Calculated results with some random noise added

approximate HSE06 run on alpha-quartz SiO2 (space group P3221), C on Si's site next to interstitial K finished: pairing energy (neutral pair from neutral constituents, isolated defects minus complex) = 2.19 eV
approximate HSE06 run on m-ZrO2, Mg_Zr–V_O pair finished: pairing energy (Mg_Zr (q = -2) + V_O (q = +1) -> (Mg_Zr–V_O) (q = -1), isolated defects minus complex) = 0.7 eV
approximate HSE06 run on c-Si, Ga_Si–Mn_i pair finished: pairing energy (Ga_Si (q = -1) + Mn_i (q = +1) -> (Ga_Si–Mn_i) (q = 0), isolated defects minus complex) = 0.97 eV
approximate HSE06 run on α-Al2O3 (space group R-3c), C on Al's site next to Si on Al's site finished: pairing energy (C_Al (q = +1) + Si_Al (q = +1) -> (C_Al–Si_Al) (q = +2), isolated defects minus complex) = 0.69 eV
approximate HSE06 run on bixbyite In2O3 (space group Ia-3), C on O's site next to a vacancy of O finished: pairing energy (C_O (q = +2) + V_O (q = +1) + 3 e⁻ -> (C_O–V_O) (q = 0), isolated defects minus complex) = 1.34 eV
approximate HSE06 run on cubic Y2O3, F_O–V_O pair finished: pairing energy (F_O (q = -1) + V_O (q = -1) -> (F_O–V_O) (q = -2), isolated defects minus complex) = 0.23 eV
approximate HSE06 run on monoclinic HfO2 (space group P21/c), Sn on Hf's site next to Y on Hf's site finished: pairing energy (Sn_Hf (q = -2) + Y_Hf (q = -1) -> (Sn_Hf–Y_Hf) (q = -3), isolated defects minus complex) = -0.17 eV
approximate HSE06 run on hexagonal GaN, C_Ga–Ge_Ga pair finished: pairing energy (neutral pair from neutral constituents, isolated defects minus complex) = 0.81 eV
approximate HSE06 run on ZB GaAs, As_Ga–Si_Ga pair finished: pairing energy (neutral pair from neutral constituents, isolated defects minus complex) = -0.21 eV
approximate HSE06 run on wurtzite AlN, Hf_Al–Zn_Al pair finished: pairing energy (Hf_Al (q = +1) + Zn_Al (q = -1) -> (Hf_Al–Zn_Al) (q = 0), isolated defects minus complex) = 0.34 eV
approximate HSE06 run on 4H-SiC (space group P6_3mc), P_Si–Sc_Si pair finished: pairing energy (EF at the VBM, isolated defects minus complex) = 0.79 eV
approximate HSE06 run on beta-Si3N4, P_Si–V_N pair (remark: P_Si–v_N can rearrange into a lower defect) finished: pairing energy (neutral pair from neutral constituents, isolated defects minus complex) = 3.97 eV
approximate HSE06 run on beta-Ga2O3 (space group C2/m), In_Ga–Mg_Ga pair finished: pairing energy (Fermi level at the host's own trapped hole's level, isolated defects minus complex) = 0.33 eV
approximate HSE06 run on A-type La2O3, Hf_La–N_O pair finished: pairing energy (Hf_La (q = -1) + N_O (q = -1) -> (Hf_La–N_O) (q = -2), isolated defects minus complex) = 0.2 eV
approximate HSE06 run on α-quartz GeO2 (space group P3121), Al on Ge's site next to Al on Ge's site (remark: the host may rearrange around Al_Ge–Al_Ge(0)) finished: pairing energy (neutral pair from neutral constituents, isolated defects minus complex) = 0.39 eV
approximate HSE06 run on HfZrO4 (space group Pc), F_O–W_Hf pair, ordered alloy structure (remark: some electrons of F_O–W_Hf(-5) may be the host's own; F_O–W_Hf(-5) may not be converged; some electrons of W_Hf(-4) may be the host's own) finished: pairing energy (F_O (q = -1) + W_Hf (q = -4) -> (F_O–W_Hf) (q = -5), isolated defects minus complex) = 1.36 eV
approximate HSE06 run on diamond-cubic Ge (space group Fd-3m), As on Ge's site next to N on Ge's site finished: pairing energy (As_Ge (q = +1) + N_Ge (q = -1) -> (As_Ge–N_Ge) (q = 0), isolated defects minus complex) = 1.09 eV